Estimates, from a fitted model

For each compound: ML-estimated band gap [electronvolts]; ML-estimated highest phonon frequency [cm^-1]; ML-estimated enthalpy of formation from the elements [eV/atom]; ML-estimated relative permittivity; ML-estimated thermal conductivity [W/(cm K)]
Tb0.48Lu0.52VO4 3.6 900 -3.16 10.9 0.066
Y0.2Bi1.8S3 1.1 300 -0.49 71 0.0067
I6NaRb2Sc 2.8 210 -1.57 7.3 0.0054
Al2Mg3P4 2.1 430 -0.77 14.2 0.039
Pb0.9Sr0.1Se 0.43 69 -0.64 212 0.010
tetragonal K0.8Fe1.4Co0.2Se2 (I4/m) 0.57 320 -0.72 11.8 0.016
Cs0.9K0.1I3 1.6 170 -0.92 6.9 0.0032
Rb0.05Ba2MnAg1.81Se2O2 1.2 400 -1.73 18.8 0.012
Ag2GeMgSe4 1.9 310 -0.54 9.2 0.0051
PPbTe3 0.79 430 -0.16 34.7 0.0078
CsTb0.6Ce1.4AgTe4 1.1 170 -1.38 13.7 0.0059
Rb2Pt0.92Pd0.08Cl6 2.0 340 -1.44 5.4 0.009
In5KSe6 1.6 220 -0.72 14.3 0.010
CdC0.95Ti0.05O3 4.5 1400 -1.58 10.6 0.033
Cd0.97Ca0.03F2 6.9 340 -2.48 8.2 0.033